{"formula": "BaHf/zirconia stack", "xc": "ML-r²SCAN", "remark": "a learned potential made the glass; this method failed a lab check", "effective work function [eV]": 3.55}